Estimates, from a fitted model

# ML-estimated band gap [electronvolts]; ML-estimated melting temperature T_m [K]; ML-estimated static dielectric constant; ML-estimated Debye temperature Θ_D [K]; ML-estimated bulk modulus [gigapascals]
LiLaO₂ 5.34 1942 25.5 406 101
NdPSe₄ 2.01 1188 11.6 203 35.4
Y₂CuB₂RuO₉ 1.99 1721 11.4 499 147
K₃Ag₃P₂ 1.60 918 13.1 196 25.6
Rb₂Eu₃Sn₂S₈ (I4̄3d) 1.86 1290 9.9 196 28.7
InS3 2.19 908 11.8 220 29.6
NaYb(PC₃)₂ 1.32 1337 9.1 348 63
Ca₂LuClO₄ 3.73 1966 12.7 387 92